Estimates for ideal, clean interfaces

| Crystal | Method | Remark | Work of separation [J m⁻²] |
|---|---|---|---|
| Ce(111) on Ga2O3(010) (β-gallia structure) | ML-r2SCAN+rVV10 | this method failed a lab check: a work of adhesion's change between two substrates | 3.19 |
| interface between Mo(110) and C(111) (diamond structure) | ML-r2SCAN+rVV10 | this method failed its lab check | 3.03 |